A fitted model's guesses for real and hypothetical materials (not calculations):

With ML-r2SCAN+U shifted to the HSE06 gap, we obtain for SnCo2AsO6 (space group R3) a no(589 nm) of 2.18.
Calculations on ordered Cs0.5Na0.5ZnP (space group P-3m1) with ML-r2SCAN shifted to the HSE06 gap yield a no(589 nm) of 3.39.
Calculations on Sr2GaNbO6 (space group I4/mmm) with ML-r2SCAN+U shifted to the HSE06 gap yield a no(589 nm) of 2.10.
With ML-r2SCAN shifted to the HSE06 gap, we obtain for ordered Cs0.5Rb0.5O (space group P63/mmc) a no(589 nm) of 1.72.